Compound	Method	Remark	Result
amorphous Hf0.6Ta0.4O2.2 on In2AsP	ML-r2SCAN with hybrid band edges	a learned potential made the glass; this method failed a lab check	conduction band discontinuity (Hf0.6Ta0.4O2.2 minus In2AsP) 2.63 eV
amorphous Si0.8Ta0.2O2.1/Si interface	ML-r2SCAN with hybrid band edges	a learned potential made the glass; this method failed a lab check	conduction band discontinuity (Si0.8Ta0.2O2.1 minus Si) 1.93 eV
amorphous Al0.8Er0.2O1.5 on 4H-SiC	ML-r2SCAN with hybrid band edges	a learned potential made the glass; this method failed a lab check; 4f levels left out	conduction band discontinuity (Al0.8Er0.2O1.5 minus 4H-SiC) 0.90 eV
amorphous Si0.6Al0.4O0.72N0.72/InGaSb2 interface	ML-r2SCAN with hybrid band edges	a learned potential made the glass; this method failed a lab check	conduction band discontinuity (Si0.6Al0.4O0.72N0.72 minus InGaSb2) 3.38 eV
amorphous SiO1.45N0.36/InGaAs2 interface	ML-r2SCAN with hybrid band edges	a learned potential made the glass; this method failed a lab check	conduction band discontinuity (Si1O1.45N0.36 minus InGaAs2) 4.27 eV
amorphous BO0.33N0.78/GaSb interface	ML-r2SCAN with hybrid band edges	a learned potential made the glass; this method failed a lab check	conduction band discontinuity (B1O0.33N0.78 minus GaSb) 3.28 eV
amorphous Ca2Ga2O5/InP interface	ML-r2SCAN with hybrid band edges	a learned potential made the glass; this method failed a lab check	conduction band discontinuity (Ca2Ga2O5 minus InP) 1.58 eV
amorphous Ho2O3/GaN interface	ML-r2SCAN with hybrid band edges	a learned potential made the glass; this method failed a lab check; 4f levels left out	conduction band discontinuity (Ho2O3 minus GaN) 1.23 eV
amorphous AlO1.09N0.27/3C-SiC interface	ML-r2SCAN with hybrid band edges	a learned potential made the glass; this method failed a lab check	conduction band discontinuity (Al1O1.09N0.27 minus 3C-SiC) 2.20 eV
amorphous Sc0.8Ta0.2O1.7 on SiGe	ML-r2SCAN with hybrid band edges	a learned potential made the glass; this method failed a lab check	conduction band discontinuity (Sc0.8Ta0.2O1.7 minus SiGe) 1.79 eV
amorphous Hf0.9Lu0.1O1.95 on InAs	ML-r2SCAN with hybrid band edges	a learned potential made the glass; this method failed a lab check	conduction band discontinuity (Hf0.9Lu0.1O1.95 minus InAs) 3.42 eV
amorphous Ga0.6Dy0.4O1.5/GaN interface	ML-r2SCAN with hybrid band edges	a learned potential made the glass; this method failed a lab check; 4f levels left out	conduction band discontinuity (Ga0.6Dy0.4O1.5 minus GaN) 0.84 eV
amorphous Si0.6Ga0.4O1.8 on Ge	ML-r2SCAN with hybrid band edges	a learned potential made the glass; this method failed a lab check	conduction band discontinuity (Si0.6Ga0.4O1.8 minus Ge) 2.60 eV
amorphous Si0.6Ti0.4O2 on GaAs	ML-r2SCAN with hybrid band edges	a learned potential made the glass; this method failed a lab check	conduction band discontinuity (Si0.6Ti0.4O2 minus GaAs) 1.66 eV
amorphous Mg0.5Y0.5O1.07N0.12/4H-SiC interface	ML-r2SCAN with hybrid band edges	a learned potential made the glass; this method failed a lab check	conduction band discontinuity (Mg0.5Y0.5O1.07N0.12 minus 4H-SiC) -0.13 eV
amorphous Si0.5Sm0.5O1.5N0.17/4H-SiC interface	ML-r2SCAN with hybrid band edges	a learned potential made the glass; this method failed a lab check; 4f levels left out	conduction band discontinuity (Si0.5Sm0.5O1.5N0.17 minus 4H-SiC) 1.49 eV
amorphous Pr2O3/4H-SiC interface	ML-r2SCAN with hybrid band edges	a learned potential made the glass; this method failed a lab check; 4f levels left out	conduction band discontinuity (Pr2O3 minus 4H-SiC) -0.29 eV
amorphous Nd0.6Sc0.4O1.5/InP interface	ML-r2SCAN with hybrid band edges	a learned potential made the glass; this method failed a lab check; 4f levels left out	conduction band discontinuity (Nd0.6Sc0.4O1.5 minus InP) 2.46 eV
amorphous Al0.7B0.3O1.5/4H-SiC interface	ML-r2SCAN with hybrid band edges	a learned potential made the glass; this method failed a lab check	conduction band discontinuity (Al0.7B0.3O1.5 minus 4H-SiC) 1.51 eV
amorphous Ta0.6Y0.4O2.1/Ge interface	ML-r2SCAN with hybrid band edges	a learned potential made the glass; this method failed a lab check	conduction band discontinuity (Ta0.6Y0.4O2.1 minus Ge) 2.13 eV
amorphous Mg0.6Al0.4O1.2/GaN interface	ML-r2SCAN with hybrid band edges	a learned potential made the glass; this method failed a lab check	conduction band discontinuity (Mg0.6Al0.4O1.2 minus GaN) 1.57 eV
amorphous Al0.9Zr0.1O1.13N0.28/SiGe interface	ML-r2SCAN with hybrid band edges	a learned potential made the glass; this method failed a lab check	conduction band discontinuity (Al0.9Zr0.1O1.13N0.28 minus SiGe) 1.84 eV
amorphous Ti0.7Mg0.3O1.7/4H-SiC interface	ML-r2SCAN with hybrid band edges	a learned potential made the glass; this method failed a lab check	conduction band discontinuity (Ti0.7Mg0.3O1.7 minus 4H-SiC) -0.30 eV
amorphous Ce0.7Ta0.3O2.15 on GaN	ML-r2SCAN with hybrid band edges	a learned potential made the glass; this method failed a lab check	conduction band discontinuity (Ce0.7Ta0.3O2.15 minus GaN) 0.76 eV
amorphous Al0.5Er0.5O1.29N0.14 on GaN	ML-r2SCAN with hybrid band edges	a learned potential made the glass; this method failed a lab check; 4f levels left out	conduction band discontinuity (Al0.5Er0.5O1.29N0.14 minus GaN) 1.78 eV
amorphous BeO0.61N0.26/4H-SiC interface	ML-r2SCAN with hybrid band edges	a learned potential made the glass; this method failed a lab check	conduction band discontinuity (Be1O0.61N0.26 minus 4H-SiC) 1.76 eV
amorphous GeO2/single-layer MoTe2 interface	ML-r2SCAN with hybrid band edges	a learned potential made the glass; this method failed a lab check	conduction band discontinuity (GeO2 minus MoTe2) 0.13 eV
amorphous B0.7In0.3O1.5/4H-SiC interface	ML-r2SCAN with hybrid band edges	a learned potential made the glass; this method failed a lab check	conduction band discontinuity (B0.7In0.3O1.5 minus 4H-SiC) 0.01 eV
amorphous Ta0.9Be0.1O2.35/Si interface	ML-r2SCAN with hybrid band edges	a learned potential made the glass; this method failed a lab check	conduction band discontinuity (Ta0.9Be0.1O2.35 minus Si) 0.63 eV
amorphous Dy0.7Ga0.3O1.5 on Ge	ML-r2SCAN with hybrid band edges	a learned potential made the glass; this method failed a lab check; 4f levels left out	conduction band discontinuity (Dy0.7Ga0.3O1.5 minus Ge) 2.12 eV
amorphous Sc0.6Si0.4O1.46N0.16 on InP	ML-r2SCAN with hybrid band edges	a learned potential made the glass; this method failed a lab check	conduction band discontinuity (Sc0.6Si0.4O1.46N0.16 minus InP) 3.11 eV
amorphous Ti0.8La0.2O1.63N0.18 on GaAs	ML-r2SCAN with hybrid band edges	a learned potential made the glass; this method failed a lab check	conduction band discontinuity (Ti0.8La0.2O1.63N0.18 minus GaAs) 0.73 eV